ML-r2SCAN gives amorphous Zr0.88Al0.12OxNy (N/(N+O) = 0.6) (remark: a learned potential made the glass) a static dielectric constant of 28.1.

ML-r2SCAN gives Zr2Ru3Zn (P4/mmm) a shear modulus of 82 GPa.

ML-r²SCAN+rVV10 with HSE06 band edges predicts that 1L-HfSe2 contacted by VTe2 (remark: this method failed a lab check) has an electron barrier of 0.27 eV.

ML-r2SCAN predicts that Cs4TiFe3Se9 (Ibam) (remark: without LO-TO splitting) has a highest zone-center phonon of 338 cm-1.

ML-r2SCAN predicts that Sc3Ti3N5 (C2/m) has a resistivity at 300 K of 33.8 μΩ cm.

ML-DD-r²SCANH with spin-orbit coupling gives In2GeS (I-42d) a predicted band gap of 0.60 eV.

ML-r²SCAN+rVV10 predicts that In2Ge2O7(010) [C2/m]/CaO2(001) [I4/mmm] (remark: this method failed a lab check) has a work of separation of 0.87 J/m².

ML-r2SCAN predicts that the (20-1) FeAu13 surface (C2/m) has a work function of 5.07 eV.